Values estimated by a neural network for known or invented materials

formula, symmetry, method, mh* [m0]
ordered Cs0.3K0.3Li0.4NbO3, "P-4, no. 81", ML-DFT-r2SCAN, 5.8
Bi2STiO6, "R3, no. 146", ML-r²SCAN+U, 1.56
TeH17WC15Br7O4, "P21/m, no. 11", ML-r²SCAN+rVV10, 4.6
N17H21BrO, "Ama2, no. 40", ML-r²SCAN+rVV10, 16.3